## LiPdPS4(110) surface (Pna21), from the bulk band edges
ML-DFT (r2SCAN) results
E_vac − E_VBM: 6.0 eV

## BaSF(10-1) surface (C2/m), from the bulk band edges
ML-hybrid DFT (HSE06) results
E_vac − E_VBM: 5.0 eV

## KAlH4(112) surface (I41/a), from the bulk band edges
ML-hybrid DFT (HSE06) results
E_vac − E_VBM: 7.1 eV

## Ca3In2N4(100) surface (P21/c), from the bulk band edges
ML-DFT (r2SCAN) results
E_vac − E_VBM: 3.7 eV

## K3GaO3(110) surface (C2/m), from the bulk band edges
ML-hybrid DFT (HSE06) results
E_vac − E_VBM: 4.1 eV

## MgZn9Hg2Se12(11-1) surface (P2/c), from the bulk band edges
ML-hybrid DFT (HSE06) results
E_vac − E_VBM: 6.1 eV

## monoclinic La2NiMnO6(10-1) surface, from the bulk band edges
ML-r²SCAN+U results
E_vac − E_VBM: 5.8 eV

## LiCo2TeO6(001) surface (P1), from the bulk band edges
ML-hybrid DFT (HSE06) results
E_vac − E_VBM: 6.8 eV

## Li6Zn5C2O4(211) surface (P42/mnm), from the bulk band edges
ML-r²SCAN+rVV10 results
E_vac − E_VBM: 3.6 eV

## CaInAsO(11-20) surface (P63mc), from the bulk band edges
ML-DFT (r2SCAN) results
E_vac − E_VBM: 4.4 eV

## BaTh4(PO4)6(12-32) surface (R-3), from the bulk band edges
ML-DFT (r2SCAN) results
E_vac − E_VBM: 7.6 eV

## Cu2Pd3O8(010) surface (C2/m), from the bulk band edges
ML-r²SCAN+rVV10 results
E_vac − E_VBM: 6.6 eV

## Tl2InGaI4(111) surface (P2/m), from the bulk band edges
ML-hybrid DFT (HSE06) results
E_vac − E_VBM: 4.9 eV

## Ta2Nb5V9Sn5O48(100) surface (P21/c), from the bulk band edges
ML-hybrid DFT (HSE06) results
E_vac − E_VBM: 6.9 eV

## ZnHfS3(10-14) surface (R-3), from the bulk band edges
ML-hybrid DFT (HSE06) results
E_vac − E_VBM: 6.9 eV

## BaZn2N2(112) surface (I41/amd), from the bulk band edges
ML-DFT (r2SCAN) results
E_vac − E_VBM: 3.6 eV

## Sb2S5(100) surface (Fdd2), from the bulk band edges
ML-hybrid DFT (HSE06) results
E_vac − E_VBM: 6.4 eV

## Ag3SbH12(110) surface (P-1), from the bulk band edges
ML-hybrid DFT (HSE06) results
E_vac − E_VBM: 5.9 eV

## Rb2HoMoO4(AsO4) (Ibca), (011) face, from the bulk band edges
ML-hybrid DFT (HSE06) results
remark: 4f levels left out
E_vac − E_VBM: 6.9 eV

## Cs2MgS3 (Pbcm), (011) surface, from the bulk band edges
ML-hybrid DFT (HSE06) results
E_vac − E_VBM: 4.1 eV

## TlPa7O19(10-11) surface (P-6c2), from the bulk band edges
ML-hybrid DFT (HSE06) results
E_vac − E_VBM: 7.4 eV

## Ti3TeO8 (P1), (1-10) surface, from the bulk band edges
ML-hybrid DFT (HSE06) results
E_vac − E_VBM: 7.7 eV

## K2MoO3S(201) surface (C2/m), from the bulk band edges
ML-hybrid DFT (HSE06) results
E_vac − E_VBM: 5.8 eV

## Bi(TeO3)At(110) surface (P21/c), from the bulk band edges
ML-hybrid DFT (HSE06) results
E_vac − E_VBM: 6.1 eV

## AlSbO4 (Pna21), (120) surface, from the bulk band edges
ML-r²SCAN+U results
E_vac − E_VBM: 8.2 eV

## CaAg2S2 (P-3m1), (10-11) surface, from the bulk band edges
ML-DFT (r2SCAN) results
E_vac − E_VBM: 4.9 eV

## LiMgNiMoO4 (I-4m2), (112) surface, from the bulk band edges
ML-hybrid DFT (HSE06) results
E_vac − E_VBM: 4.3 eV

## Cs2Te(111) surface (Fm-3m), from the bulk band edges
ML-hybrid DFT (HSE06) results
E_vac − E_VBM: 3.4 eV

## Ba6YSc(BO3)6(10-11) surface (R-3), from the bulk band edges
ML-DFT (r2SCAN) results
E_vac − E_VBM: 5.8 eV

## BaSb2F8(110) surface (C2/m), from the bulk band edges
ML-hybrid DFT (HSE06) results
E_vac − E_VBM: 7.3 eV

## MgV3O4(001) surface (I4/mmm), from the bulk band edges
ML-r²SCAN+U results
E_vac − E_VBM: 2.3 eV

## BaEr2PtO5(100) surface (P4/mbm), from the bulk band edges
ML-DFT (r2SCAN) results
remark: 4f levels left out
E_vac − E_VBM: 2.7 eV